Surrogate-model predictions

According to ML-predicted r2SCAN meta-GGA, Hf migration by the interstitial mechanism in SiC [F-43m] (3C, charge +2) has a migration barrier of 1.97 eV.